Machine-learning estimates, not calculations

formula; space group; system; theory; result
bixbyite indium(III) oxide; -; K–Fe defect pair (K(In)–Fe(i)); ML-predicted DFT-HSE06; E_bind (K(In)[0] + Fe(i)[2+] → (K(In)–Fe(i))[2+], > 0 is attractive) 2.03 eV
α-quartz germania; P3_121; Mg–P defect pair (Mg(Ge)–P(Ge)); surrogate DFT-HSE06; E_bind (Mg(Ge)[2-] + P(Ge)[+] → (Mg(Ge)–P(Ge))[-], > 0 is attractive) 1.91 eV
molybdenite (molybdenum disulphide); P6_3/mmc; Hf–In defect pair (Hf(Mo)–In(Mo)); surrogate DFT-HSE06; E_bind (Fermi energy at mid-gap, > 0 is attractive) -0.46 eV
monoclinic ZrO2; P21/c; interstitial Cr next to interstitial vanadium (V, which isn't a vacancy); ML-DFT-HSE06; E_bind (Cr(i)[2+] + vanadium(i)[2+] → (Cr(i)–vanadium(i))[4+], > 0 is attractive) -0.42 eV
alpha-aluminum oxide; R-3c; Lu–Y defect pair (Lu(Al)–Y(Al)); ML-estimated DFT-HSE06; E_bind (Lu(Al)[0] + Y(Al)[0] → (Lu(Al)–Y(Al))[0], > 0 is attractive) 0.07 eV
anatase titanium dioxide; -; Zn–vacancy defect pair (Zn(Ti)–V(O)); surrogate DFT-HSE06; E_bind (Zn(Ti)[0] + V(O)[2+] → (Zn(Ti)–V(O))[2+], > 0 is attractive) 0.56 eV
monoclinic hafnia; P2_1/c; Na–Sr defect pair (Na(Hf)–Sr(Hf)); surrogate DFT-HSE06; E_bind (Na(Hf)[-] + Sr(Hf)[2-] → (Na(Hf)–Sr(Hf))[3-], > 0 is attractive) 0.73 eV
C (carbon); Fd-3m; O–Sb defect pair (O(C)–Sb(C)); ML-estimated DFT-HSE06; E_bind (O(C)[2-] + Sb(C)[+] → (O(C)–Sb(C))[-], > 0 is attractive) 6.21 eV
alpha-quartz SiO2; P3221; P on Si's site next to S on O's site; ML-estimated DFT-HSE06; E_bind (P(Si)[+] + S(O)[0] → (P(Si)–S(O))[+], > 0 is attractive) 0.24 eV
MgO (magnesium oxide); -; C–Mn defect pair (C(O)–Mn(Mg)); surrogate DFT-HSE06; E_bind (neutral pair from neutral constituents, > 0 is attractive) 1.4 eV
ordered Hf0.5Zr0.5O2; Pc; Be–Sc defect pair (Be(Hf)–Sc(Zr)), alloy in an ordered configuration; surrogate DFT-HSE06; E_bind (Fermi energy at the conduction band edge, > 0 is attractive) -0.16 eV
hexagonal lanthana; P-3m1; Br–Sr defect pair (Br(O)–Sr(La)); ML-predicted DFT-HSE06; E_bind (Fermi energy at the conduction band edge, > 0 is attractive) 0.22 eV